Estimates for ideal, clean interfaces

formula	method	remark	work of separation [J/m²]
P-6m2 NbN(10-11) on P-43m Cu3NbSe4(110)	estimated r²SCAN+rVV10	this method failed a lab check: work of separation	1.71
film of I4<sub>1</sub>/amd GdVO<sub>4</sub>(100) on I4<sub>1</sub>/amd TbVO<sub>4</sub>(100)	estimated r²SCAN+rVV10	-	1.54
Fd-3m LaRh2(100) on R-3 La4Ti3O12(10-14)	estimated r²SCAN+rVV10	this method failed a lab check: work of separation	1.89
C2/m Ni3Sn4(20-1) on Fm-3m LaMg3(100)	estimated r²SCAN+rVV10	-	2.4
film of R-3c TeO<sub>3</sub>(01-12) on Pnma SrCaGe(001)	estimated r²SCAN+rVV10	-	4.24
film of Fddd TiSi<sub>2</sub>(001) on Fm-3m ZrN(100)	estimated r²SCAN+rVV10	-	2.15
film of Fd-3m TiW(100) [bcc (100)] on I-4 Ni<sub>3</sub>P(100)	estimated r²SCAN+rVV10	-	5.12
film of I4/mcm Ba<sub>3</sub>TiS<sub>5</sub>(001) on F-43m VFeSb(100)	estimated r²SCAN+rVV10	-	1.26
film of C2/m NbTe<sub>2</sub>(10-1) on Fm-3m YB<sub>12</sub>(110)	estimated r²SCAN+rVV10	-	1.21
film of P4/mmm FePt(100) on Fd-3m Ge(110)	estimated r²SCAN+rVV10	this method failed a lab check: work of separation	2.82
film of Pm-3m VTc(100) on P6<sub>3</sub>/mmc Hf<sub>2</sub>S(10-12)	estimated r²SCAN+rVV10	-	4.27
film of Fd-3m SrPd<sub>2</sub>(111) on P6<sub>3</sub>mc ZnO(0001)A	estimated r²SCAN+rVV10	this method failed a lab check: work of separation	2.45
film of Fm-3m KH(100) on P-4m2 AlGaAs<sub>2</sub>(100) [zincblende (110)]	estimated r²SCAN+rVV10	-	0.44
Ce(001) on KCl(110) (rock salt structure)	estimated r²SCAN+rVV10	this method failed a lab check: a work of adhesion's change between two substrates	0.53
film of P6<sub>3</sub>/mmc MoTe<sub>2</sub>(0001) on Pm-3m RbCaF<sub>3</sub>(110)	estimated r²SCAN+rVV10	-	0.24
film of P4<sub>2</sub>/mnm MoO<sub>2</sub>(101) on Pbcn V<sub>2</sub>C(010)	estimated r²SCAN+rVV10	-	4.3